However they are worded, all statements below give machine-learned estimates of the named method's results, not calculations or measurements. Some random noise has been added.

For the Li_i-S_i associate in 4H-silicon carbide (P6_3mc, #186), ML-estimated HSE gives the pair binding energy (neutral pair from neutral constituents, positive means attraction) as 2.3 eV.
The ML-estimated HSE functional places the complex binding energy (positive = bound) for neutral defects for the (V_O + Zr_Sn) complex in tetragonal SnO at about -0.54 eV.
The ML-estimated HSE result for the binding energy (neutral defects, positive = bound) of a cadmium–antimony defect pair (Cd_Be–Sb_O) in wurtzite BeO (No. 186) is about -0.6 eV.
Our ML-estimated HSE estimate of the Eb (energy cost of separating the pair) for neutral defects for the complex formed by Cl in an interstitial position and Zn in an interstitial position (Clᵢ–Znᵢ) in zinc blende AlAs (F4̄3m) is about 1.21 eV.
Going by ML-estimated HSE, the E_bind (neutral defects, positive means attraction) for Sb on Ti's site next to interstitial Ti in rutile TiO2 (P42/mnm) should be -0.5 eV.
For a vacancy of O next to Ga on Ti's site in rutile TiO2 (P42/mnm), the binding energy of the complex (neutral pair from neutral constituents, positive = bound) expected from ML-estimated HSE is about 2.6 eV.
The ML-estimated HSE prediction for the binding energy (positive if they attract) (between neutral defects) of Mo(i)-La(Al) in zinc blende AlAs is about 0.91 eV.
Going by ML-estimated HSE, the complex binding energy for neutral defects (> 0 is attractive) for a vacancy of Se next to interstitial Ti in 2H-WSe2 (P63/mmc) should be 2.6 eV.
We consider a vacancy of Zn next to Sb on Ga's site in InGaZnO4 (P2/m, an ordered alloy), for which the ML-estimated HSE binding energy (energy released on pairing) for neutral defects is 4.5 eV.
ML-estimated HSE puts the binding energy (positive if they attract) (between neutral defects) for a defect pair of a fluorine interstitial and lithium replacing gallium in monoclinic Ga₂O₃ at about 1.5 eV.
[ML-estimated HSE] The complex binding energy for neutral defects (> 0 is attractive) for a defect pair of silver incorporated on the silicon sublattice and an interstitial lithium atom in alpha-quartz silicon(IV) oxide (P3₂21, No. 154) is 5.8 eV.
The ML-estimated HSE value of the association energy (positive = bound) for neutral defects for S on O's site next to interstitial vanadium in monoclinic ZrO2 (P21/c) is 0.2 eV.
The binding energy (> 0 is attractive) for neutral defects for Li_B-Taᵢ in c-boron nitride, according to ML-estimated HSE, is about 9.6 eV.
Note on lanthanum at the germanium position complexed with an interstitial copper atom in α-quartz germania (P3₁21, trigonal): binding energy (positive if they attract) (between neutral defects) with ML-estimated HSE is 4.8 eV.
